Surrogate-model predictions for known or invented materials (not simulated directly)

amorphous W69As16Sr15 oxide by ML-r2SCAN+rVV10 (remark: a learned potential made the glass) => per-atom formation energy -2.29 eV per atom